| crystal | symmetry | method | maximum thickness-mode electromechanical coupling coefficient k_t² [%] |
|---|---|---|---|
| monoclinic MnTe₃O₉ | Cc | ML-r2SCAN and HSE06 | 16.1 |
| monoclinic Zn₂BaP₂Se₃S₃ | Cc | ML-r²SCAN | 1.7 |
| tetragonal Ag₂Gd₂O₂SeS | P4mm | ML-r²SCAN | 0.3 |
| monoclinic ZrBiSbO₆ | C2 | ML-r²SCAN | 1.5 |
| monoclinic LaSb₃O₉ | C2 | ML-r²SCAN | 3.2 |
| tetragonal AgAs₂O₄ | I-42d | ML-r2SCAN and HSE06 | 0.9 |
| hexagonal TiMgSi₃O₉ | P-6c2 | ML-r²SCAN | 0.1 |
| NH4BPO4F | Cc | ML-r2SCAN+rVV10 and r2SCAN | 1.8 |
| orthorhombic AsO₂F | P2₁2₁2₁ | ML-r2SCAN+rVV10 and r2SCAN | 0.1 |
| Al4Sb3P | P-43m | ML-r2SCAN+rVV10 and r2SCAN | 0.1 |
| rhombohedral RbZn₂BO₃Cl₂ | R32 | ML-r²SCAN | 0.4 |
| cubic AlGa₃P₄ | P-43m | ML-r2SCAN+rVV10 and r2SCAN | 0.2 |